Surrogate-model predictions

With surrogate r2SCAN+rVV10, we obtain for I4/mmm TiGa3(001) on Im-3m Nb(110) a work of separation of 4.1 J/m².

Calculations on P-6m2 LiPd(10-11) on Cmcm ZrTe5(010) with surrogate r2SCAN+rVV10 yield a work of separation of 1.4 J/m².

Calculations on the Pd(111)/Si-ended W5Si3-type W5Si3(110) interface with surrogate r2SCAN+rVV10 (remark: this method has passed no lab check, and failed one on pairs that react) yield a work of separation of 4.2 J/m².

With surrogate r2SCAN+rVV10, we obtain for a cubic Ni(100)/tetragonal Bi2O2Se(103) junction (remark: this method failed a lab check: work of separation) a work of separation of 2 J/m².